formula; symmetry; system; functional; remark; result
barium monosilicide; Cmcm; Ba–Si antisite pair, charge: 0; ML-r2SCAN; -; formation energy of a close antisite pair 4.48 eV
Li2SiSnGeS5; P1; -; ML-G0W0 with spin-orbit coupling; -; predicted E_gap 2.79 eV
Ca6Bi2AsP; P21/c; O on As's site, in the growth that favours it most; ML-r2SCAN+rVV10 with HSE06 band edges; further charges may be stable; formation energy ΔEf with the Fermi level at the center of the bandgap 1.35 eV
YCu2Se3; C2/m; (001) face; ML-r2SCAN; -; r2SCAN-calculated oxygen adsorption energy ΔE_O 1.40 eV
β-Al1.25Ga0.75O3/β-Al1.25In0.5Ga0.25O3 heterojunction, (−201) orientation, at the in-plane lattice constant of β-Al0.75Ga1.25O3; -; -; an ML model of a dielectric-dependent hybrid+SOC; this method failed a lab check; CBO (second layer − the first layer) -0.54 eV
CsLi2(SH)3; P21/c; H-on-Li antisite defect, in the growth limit that most favours this defect; ML-r2SCAN with HSE06 band edges; further charges may be stable; formation energy ΔEf with the Fermi level at the center of the bandgap 0.69 eV
Re(0001) on wurtzite-type GaN(10−10); -; -; ML-r2SCAN+rVV10; this method failed a lab check; interfacial cleavage energy 2.47 J m⁻²
K2NiPt3O6; I4/mmm; -; ML-r2SCAN+U+rVV10; -; predicted E_gap 0.05 eV
bilayer Na2Sn(OH)6; -; -; ML-r2SCAN+rVV10; this method failed a lab check; reversible work of separation per unit interface area 0.434 J m⁻²
Al2Mo3S12; Pbcn; -; ML-r2SCAN; -; formation energy per atom -0.79 eV atom⁻¹
CuPd3Pt12; P4/mmm; -; ML-r2SCAN; -; bare plasma frequency ωpl 5.88 eV
Sc3SiB5; R32; (10-14) face; ML-r2SCAN; -; E_vac − EF 3.68 eV
Na2PtIr2S6; C2/m; -; ML-HSE06; -; predicted E_gap 2.02 eV
K2TcO4; C2/m; -; ML-r2SCAN; -; αV/3 at room temperature 24.0 ×10⁻⁶ K⁻¹
Al8Tl2Zn7InAg7Te25; Cm; -; ML-r2SCAN; -; isotope-pure κph at room temperature, averaged over directions (BTE, r2SCAN) 0.51 W/(m K)
Cr3Ga/Ge(110) contact; -; -; ML-r2SCAN with HSE06 band edges; this method failed a lab check; φBn 0.50 eV
GaIBr; P1; -; ML-r2SCAN+rVV10; -; me* 0.80 m_0
SrCa5Te6; C2/m; Ni at an interstitial site, in the growth limit that most favours this defect; ML-r2SCAN+rVV10 with HSE06 band edges; further charges may be stable; formation energy ΔEf with the Fermi level at the center of the bandgap 1.77 eV
TlDyS2; R-3m; missing S atom, in the growth limit that most favours this defect; ML-r2SCAN+rVV10 with HSE06 band edges; further charges may be stable; formation energy ΔEf with the Fermi level at the center of the bandgap 2.73 eV
Ag2BiAlS4; Pmn21; neutral missing S atom, sulfur chemical potential at its upper limit; ML-r2SCAN; -; defect formation enthalpy ΔHf 1.89 eV
glassy (GeO2)0.71(Al2O3)0.245(P2O5)0.045; -; -; ML-r2SCAN with HSE06's shift; "a learned potential made the glass; this method failed a lab check"; predicted Tauc optical gap 4.72 eV
single-layer MoSSe (Se side down)/Mo(111); -; -; ML-r2SCAN+rVV10; -; Wad (unrelaxed) 1.58 J m⁻²
ZrZnN2; Pna21; (100) face; ML-r2SCAN; -; ionisation energy 4.24 eV
zinc; I4/mmm; Ta in dilute solid solution; ML-r2SCAN; -; enthalpy of solution from the pure element 0.92 eV